Estimates, from a fitted model

compound | ML-estimated longitudinal sound velocity [km/s]
Pb3MgCa: 2.64
In2CuO2S2: 4.68
SnBeSb2: 4.17
Zn2BClO3: 5.3
CaZnPPd5: 4.76
NaAlGe2O6: 6.9
Ni4Sb6.08Sn5.92: 4.35
LuNi0.92Co0.08S: 4.56